Au2 Ca2 Sn3 Zn1 (Cm)
functional: ML-r²SCAN
mean interband ε2 from 800 to 2500 nm: 32